Estimates for ideal, clean interfaces

## Rh(001) on Nb2C(0001) (anti-CdI2 structure)
estimated r2SCAN+rVV10 results
remark: this method has passed no lab check, and failed one on pairs that react
interfacial cleavage energy: 6.4 J m⁻²

## P4/mbm Nb3B2(111) on Fm-3m Ir2P(111)
estimated r2SCAN+rVV10 results
work of separation (WoS): 4.5 J m⁻²

## erbium(0001) [P63/mmc]/TaMoN(001) [P4/nmm] interface
estimated r2SCAN+rVV10 results
work of separation (WoS): 2.8 J m⁻²

## I4/mcm W5Si3(101) on Pna21 ZnSiN2(010)
estimated r2SCAN+rVV10 results
remark: this method failed a lab check: work of separation
work of separation (WoS): 2.9 J m⁻²

## CoPt(101) [P4/mmm]/barium sulfide (100) [Fm-3m] interface
estimated r2SCAN+rVV10 results
remark: this method failed a lab check: work of separation
work of separation (WoS): 1 J m⁻²

## titanium aluminide (110) [P4/mmm]/NdSF(001) [P4/nmm] interface
estimated r2SCAN+rVV10 results
remark: this method failed a lab check: work of separation
work of separation (WoS): 1.9 J m⁻²

## Fd-3m LuRh2(110) on Pm-3m ScAl3(110)
estimated r2SCAN+rVV10 results
work of separation (WoS): 4.7 J m⁻²

## iron platinum (001) [P4/mmm]/silica(100) [P41212] interface
estimated r2SCAN+rVV10 results
remark: this method failed a lab check: work of separation
work of separation (WoS): 2.4 J m⁻²

## scandium(0001)/tungsten monoboride (112) (α-MoB type) interface
estimated r2SCAN+rVV10 results
remark: this method has passed no lab check, and failed one on pairs that react
interfacial cleavage energy: 4.1 J m⁻²

## I-42m V3S(110) on P4/mcc TaTe4(100)
estimated r2SCAN+rVV10 results
work of separation (WoS): 1.3 J m⁻²

## Hf3Si2(100) [P4/mbm]/Ag3PSe4(110) [Pmn21] interface
estimated r2SCAN+rVV10 results
remark: this method failed a lab check: work of separation
work of separation (WoS): 2.8 J m⁻²

## Pmmn Cu3Al(100) on Fd-3m NdMg2(111)
estimated r2SCAN+rVV10 results
work of separation (WoS): 2.4 J m⁻²

## zinc selenide (110) [F-43m]/La2TiO5(100) [Pnma] interface
estimated r2SCAN+rVV10 results
work of separation (WoS): 1.4 J m⁻²

## NdCd(100) [Pm-3m]/strontium hydride chloride (001) [P4/nmm] interface
estimated r2SCAN+rVV10 results
remark: this method failed a lab check: work of separation
work of separation (WoS): 0.4 J m⁻²

## Nb4AlC3(0001) [P63/mmc]/dimolybdenum carbide (010) [Pbcn] interface
estimated r2SCAN+rVV10 results
work of separation (WoS): 4.8 J m⁻²

## zirconium monosilicide (010) [Cmcm]/trinickel silicide (110) [Pm-3m] interface
estimated r2SCAN+rVV10 results
work of separation (WoS): 4.1 J m⁻²

## Pnma SrRuO3(010) on Pca21 Bi2MoO6(100)
estimated r2SCAN+rVV10 results
remark: this method failed a lab check: work of separation
work of separation (WoS): 1.3 J m⁻²

## bismuth oxyselenide (112) [I4/mmm]/thorium dioxide (110) [Fm-3m] interface
estimated r2SCAN+rVV10 results
work of separation (WoS): 1.1 J m⁻²

## nickel monoaluminide (110)/V-terminated SrVO3(001) (cubic perovskite type) interface
estimated r2SCAN+rVV10 results
remark: this method has passed no lab check, and failed one on pairs that react
interfacial cleavage energy: 1.5 J m⁻²

## Pm-3m Sr3SnO(100) on Pm-3n V3Sb(111)
estimated r2SCAN+rVV10 results
work of separation (WoS): 1.9 J m⁻²

## Pm-3m MgPd(110) on Pm-3m TiRe(110)
estimated r2SCAN+rVV10 results
work of separation (WoS): 4 J m⁻²

## Ca3VN3(010) [Cmcm]/SrGeTeO6(0001) [P312] interface
estimated r2SCAN+rVV10 results
work of separation (WoS): 1.5 J m⁻²

## gold(111) [Fm-3m]/lanthanum fluorosulfide (001) [P4/nmm] interface
estimated r2SCAN+rVV10 results
remark: this method failed a lab check: work of separation
work of separation (WoS): 0.8 J m⁻²

## Cu6Sn5(110) [C2/c]/silver subfluoride (01-11) [P-3m1] interface
estimated r2SCAN+rVV10 results
work of separation (WoS): 1.5 J m⁻²

## AgMg(110) on PbF2(111) (fluorite structure)
estimated r2SCAN+rVV10 results
remark: this method failed a lab check: a work of adhesion's change between two substrates
interfacial cleavage energy: 1 J m⁻²

## F-43m GaP(100) on P-31m PbSb2O6(10-12)
estimated r2SCAN+rVV10 results
work of separation (WoS): 2 J m⁻²

## beryllium(0001) [P63/mmc]/arsenic triselenide (010) [P21/c] interface
estimated r2SCAN+rVV10 results
remark: this method failed a lab check: work of separation
work of separation (WoS): 0.3 J m⁻²

## CuAu3(110) [Pm-3m]/silver oxide (110) [Pn-3m] interface
estimated r2SCAN+rVV10 results
remark: this method failed a lab check: work of separation
work of separation (WoS): 2.2 J m⁻²

## gallium phosphide (100) [F-43m]/silver tetrafluoroaurate (100) [I4/mcm] interface
estimated r2SCAN+rVV10 results
work of separation (WoS): 2.7 J m⁻²

## iron(II,III) oxide (100) [Fd-3m]/palladium monosilicide (101) [Pnma] interface
estimated r2SCAN+rVV10 results
work of separation (WoS): 1.7 J m⁻²

## yttrium monosilicide (111) [Cmcm]/Y3Ge5(011) [Fdd2] interface
estimated r2SCAN+rVV10 results
work of separation (WoS): 2.1 J m⁻²

## zirconium monosilicide (001) [Cmcm]/indium fluoride (10-14) [R-3c] interface
estimated r2SCAN+rVV10 results
remark: this method failed a lab check: work of separation
work of separation (WoS): 2.2 J m⁻²